Formula & Functional & Remark & Electron barrier from the first layer into the second layer [eV] \\
\hline
K₀.₅Ag₀.₅Ta₀.₇₅Nb₀.₂₅O₃/K₀.₅Ag₀.₅Nb₀.₂₅Sb₀.₇₅O₃ on a (001) SrTiO₃ substrate & an ML model of a dielectric-dependent hybrid+SOC & this method failed a lab check & -0.5 \\
SrTiO₃/BaₓPb₁₋ₓTiO₃ (x = 0.5) on a (001) BaTiO₃ substrate & an ML model of a dielectric-dependent hybrid+SOC & this method failed a lab check & -0.2 \\
β-Al₀.₇₅In₀.₅Ga₀.₇₅O₃/β-(AlₓGa₁₋ₓ)₂O₃ (x = 0.75) on a (010) β-In₀.₅Ga₁.₅O₃ substrate & an ML model of a dielectric-dependent hybrid+SOC & this method failed a lab check & 1.2 \\
β-AlGaO₃/β-AlInₓGa₁₋ₓO₃ (x = 0.5) on a (2̄01) β-AlIn₀.₂₅Ga₀.₇₅O₃ substrate & an ML model of a dielectric-dependent hybrid+SOC & this method failed a lab check & -0.6 \\
β-AlₓIn₁₋ₓGaO₃ (x = 0.5)/β-ScGaO₃ on a (001) β-Ga₂O₃ substrate & an ML model of a dielectric-dependent hybrid+SOC & this method failed a lab check & 1.1 \\
SrₓCa₁₋ₓTiO₃ (x = 0.5)/BaₓPb₁₋ₓSnO₃ (x = 0.5) on a (001) AgNbO₃ substrate & an ML model of a dielectric-dependent hybrid+SOC & this method failed a lab check & -0.4 \\
Ba0.5Sr0.5TiO3/BiScO3 on LaGa0.25Sc0.75O3(001) & an ML model of a dielectric-dependent hybrid+SOC & this method failed a lab check & 0.8 \\
CaZrO₃/BiGaO₃ on a (001) LaScO₃ substrate & an ML model of a dielectric-dependent hybrid+SOC & this method failed a lab check & -1.7 \\
BaZrₓTi₁₋ₓO₃ (x = 0.75)/AgNbₓSb₁₋ₓO₃ (x = 0.75) on a (001) SrTiO₃ substrate & an ML model of a dielectric-dependent hybrid+SOC & this method failed a lab check & -1.1 \\
LaAlₓY₁₋ₓO₃ (x = 0.5)/KNbO₃ on a (001) SrTiO₃ substrate & an ML model of a dielectric-dependent hybrid+SOC & this method failed a lab check & -3.9 \\
SrTiO₃/Sr₀.₅Pb₀.₅Sn₀.₅Ge₀.₅O₃ on a (001) KTaO₃ substrate & an ML model of a dielectric-dependent hybrid+SOC & this method failed a lab check & -0.6 \\
SrₓCa₁₋ₓTiO₃ (x = 0.5)/SrTiO₃ on a (001) KTaO₃ substrate & an ML model of a dielectric-dependent hybrid+SOC & this method failed a lab check & -0.1 \\